compound	space group	theory	predicted SOC-corrected band gap [eV]
C₁₀H₁₆N₂Cl₃P₄	C2/c, No. 15	ML-HSE06 hybrid DFT	4.01
Y₄SiSbN	Cmcm, No. 63	ML-r2SCAN+rVV10	0.00
La₃PSe₂	C2/m, No. 12	ML-r2SCAN+rVV10	0.00
ZrAg₄Te₄	I4̄2m, No. 121	ML-HSE06 hybrid DFT	1.90